Output of a DFT surrogate for known or invented materials (not first-principles results):

ML-HSE06 gives SnSc<sub>2</sub>Cu<sub>2</sub>P<sub>10</sub> (Cm, #8) an estimated bandgap energy of 0.75 eV.
ML-evGW0 gives KBaSb (P63mc) an estimated bandgap energy of 1.90 eV.